Compound  Symmetry  Functional  Heat of formation [eV per atom]
monoclinic Ca₃In₂As₄  C2  ML-r²SCAN+rVV10  -0.97
monoclinic NaInSeS  Cc  ML-r²SCAN+rVV10  -1.01